Machine-learned estimates follow: all values approximate what the named method would give, and none is a calculation or measurement. Some random noise has been added.

The ML-predicted HSE06 prediction for the binding energy (positive if they attract) (between neutral defects) of As on O's site next to F on O's site in cubic Y2O3 (Ia-3) is 3.1 eV.
When a complex of the Ru_W substitutional defect and an adsorbed sodium atom at nearest-neighbour separation in monolayer WSe2 is treated with ML-predicted HSE06, the pairing energy (isolated neutral defects minus neutral pair, positive if bound) is 1.9 eV.
The binding energy of the complex (neutral defects, isolated defects minus complex) obtained with ML-predicted HSE06 for Li on Ga's site next to Ta on In's site in InGaZnO4 (P2/m, an ordered alloy) is about 3.9 eV.
The table lists the ML-predicted HSE06 binding energy (positive if they attract) (between neutral defects) for interstitial Co next to interstitial Ti in Si2N2O (Cmc21) as 2.5 eV.
In the ML-predicted HSE06 description of Ba on C's site next to S on C's site in C (Fd-3m), the binding energy E_b (neutral defects, energy released on pairing) is 2.41 eV.
Our ML-predicted HSE06 estimate of the E_bind (neutral pair from neutral constituents, energy released on pairing) for a Cu vacancy defect neighboring a Sr substitutional on Cu in cuprite Cu2O is about 3.0 eV.
Using ML-predicted HSE06, we find that the pair binding energy (neutral defects, > 0 is attractive) for Au at an interstitial site neighboring Hf at an interstitial site in cuprite Cu2O is 2.2 eV.
At the ML-predicted HSE06 level, the binding energy of the complex for neutral defects (energy released on pairing) for the (Se_F + Hfᵢ) complex in cubic CaF₂ is 7.1 eV.
Within ML-predicted HSE06, the pairing energy for neutral defects (isolated defects minus complex) for a Si vacancy defect complexed with a substitutional Sn impurity at the Zr site in zirconium orthosilicate (I41/amd, no. 141) comes to about 0.1 eV.
In this work, the binding energy (positive if they attract) (between neutral defects) for interstitial N next to interstitial Ta in ZrSiO4 (I41/amd) at the ML-predicted HSE06 level is 5.4 eV.
Within ML-predicted HSE06, the binding energy for neutral defects (positive = bound) for a vacancy of Y next to Sn on Y's site in cubic Y2O3 (Ia-3) comes to 3.90 eV.
